Calculated results with some random noise added

formula, space group, system, functional, result
monoclinic hafnium oxide, -, H-Nb pair (Hᵢ–Nb_Hf), approximate hybrid DFT (HSE06), binding energy Eb for Nb_Hf[-1] + Hᵢ[-1] -> (Nb_Hf-Hᵢ)[-2] (positive = bound) -0.23 eV
4H-SiC, P63mc, Mg on Si's site next to Si on C's site, approximate hybrid DFT (HSE06), binding energy Eb for Mg_Si[+1] + Si_C[+1] + h⁺ -> (Mg_Si-Si_C)[+3] (positive = bound) 3.88 eV
wurtzite GaN, P63mc, Mg on Ga's site next to interstitial Li, approximate hybrid DFT (HSE06), binding energy Eb for neutral pair from neutral constituents (positive = bound) 3.44 eV
HfZrO4, Pc, "La on Zr's site next to interstitial H, an ordered alloy", approximate hybrid DFT (HSE06), binding energy Eb for La_Zr[-1] + Hᵢ[+1] -> (La_Zr-Hᵢ)[0] (positive = bound) 0.14 eV